Please note that all values here are machine-learned estimates of the indicated method's results, not actual calculations or measurements. Some random noise has been added.

As for interstitial Cl at the interface between Sc2Pt (relaxed from COD 2106085) and Si(111) (remark: an idealized interface), the dopant segregation energy (positive if the dopant prefers the semiconductor interior to every interface site) with ML-estimated r2SCAN meta-GGA comes out at about -3.7 eV.
Note that the ML-estimated HSE06 hybrid DFT E_bind (neutral pair from neutral constituents, isolated defects minus complex) for a vacancy of Mo next to interstitial N in 2H-MoS2 (P63/mmc) is 2.8 eV.
Next is the Nb(i)–Ti(Cu) complex in cuprite Cu2O, where ML-estimated HSE06 hybrid DFT puts the binding energy (positive if they attract) (between neutral defects) at 0.9 eV.
As for Pd(111)/wurtzite-structured ZnO(10-10) with B at an areal density of 4.0 nm^-2 between film and substrate (remark: this method failed a lab check: a work of adhesion's change between two substrates), the relaxed film-substrate work of separation with ML-estimated r²SCAN+rVV10 comes out at about 2.9 J m⁻².
Entry for an interstitial H atom at the PtGa2/Si(111) interface (remark: an idealized interface): ML-estimated r2SCAN meta-GGA minimum segregation energy (interface minus semiconductor interior, at the most favourable site) = about -0.66 eV.
When As on Ge's site next to interstitial Cl in diamond-cubic Ge (Fd-3m) is treated with ML-estimated HSE06 hybrid DFT, the E_b (positive = bound) for neutral pair from neutral constituents is 0.9 eV.
